Estimates for ideal, clean interfaces

Within estimated r2SCAN+rVV10, hexagonal Sr(10-11) deposited on tetragonal CuGaSe2(101) (remark: this method failed a lab check: work of separation) is found to have a separation work of 1.9 J/m².
Within estimated r2SCAN+rVV10, Pt(001) deposited on BeO(11−20) (remark: this method failed a lab check: a work of adhesion's change between two substrates) is found to have an ideal work of separation (W_sep) of 0.8 J/m².